These calculated values have been blurred a little, so none is exact

When a complex of substitutional Si on the Ga site and the O vacancy at nearest-neighbour separation in crystalline InGaZnO4, with Ga and Zn ordered in rows is calculated with approximate HSE06, the binding energy with the Fermi level at the conduction band's bottom is 0.34 eV.